Estimated by a model fitted to DFT

Mo5Si3(101) [I4/mcm]/Hf(0001) [P6_3/mmc]
functional: ML-estimated r2SCAN+rVV10
separation work: 4.47 J/m²

YPd3(100) [Pm-3m]/SrO(100) [Fm-3m]
functional: ML-estimated r2SCAN+rVV10
remark: this method failed a lab check: work of separation
separation work: 1.03 J/m²

P4/nmm CuMnAs(100) on Pm-3m PdCu3(100)
functional: ML-estimated r2SCAN+rVV10
separation work: 2.79 J/m²

InTe(110) [Fm-3m]/BN(110) [F-43m]
functional: ML-estimated r2SCAN+rVV10
remark: this method failed a lab check: work of separation
separation work: 0.38 J/m²

Ni(111) on Mo-ended Mo3Si(110) (A15 structure)
functional: ML-estimated r2SCAN+rVV10
remark: this method has passed no lab check, and failed one on pairs that react
ideal work of separation (W_sep): 4.48 J/m²

Sm(0001) [P6_3/mmc]/IrGe(001) [Pnma]
functional: ML-estimated r2SCAN+rVV10
separation work: 3.7 J/m²

HfH2(112) [I4/mmm]/Fe2B(001) [I4/mcm]
functional: ML-estimated r2SCAN+rVV10
separation work: 2.98 J/m²

P4/mmm TiAl(110) on Fm-3m Fe3Al(100)
functional: ML-estimated r2SCAN+rVV10
separation work: 4.73 J/m²

Ru5Si3(110) [Pbam]/Pt2Si(112) [I4/mmm]
functional: ML-estimated r2SCAN+rVV10
separation work: 4.14 J/m²

Co(0001) [P6_3/mmc]/WC(10-11) [P-6m2]
functional: ML-estimated r2SCAN+rVV10
separation work: 4.57 J/m²

Tc(0001) [P6_3/mmc]/LaCuO3(01-12) [R-3c]
functional: ML-estimated r2SCAN+rVV10
separation work: 4.82 J/m²

Pm-3m TiIr3(111) on P3121 GeO2(10-10)
functional: ML-estimated r2SCAN+rVV10
remark: this method failed a lab check: work of separation
separation work: 3.36 J/m²

Sc3InN(110) [Pm-3m]/BN(0001) [P6_3/mmc]
functional: ML-estimated r2SCAN+rVV10
remark: this method failed a lab check: work of separation
separation work: 0.55 J/m²

ScPd3(110) [Pm-3m]/Zr5Te4(110) [I4/m]
functional: ML-estimated r2SCAN+rVV10
separation work: 2.21 J/m²

Ti(0001) [P6_3/mmc]/Nd2O2Se(0001) [P-3m1]
functional: ML-estimated r2SCAN+rVV10
remark: this method failed a lab check: work of separation
separation work: 2.3 J/m²

V3Si(110) [Pm-3n]/ScSi(010) [Cmcm]
functional: ML-estimated r2SCAN+rVV10
separation work: 3.28 J/m²